Surrogate-model predictions

- film of LaSF(001) (P4/nmm) on NaLuS2(0001) (R-3m): ML-predicted r²SCAN+rVV10 work of separation per unit area 0.34 J m-2
- film of TiTc(100) (Pm-3m) on Cu(100) (Fm-3m): ML-predicted r²SCAN+rVV10 work of separation per unit area 3.49 J m-2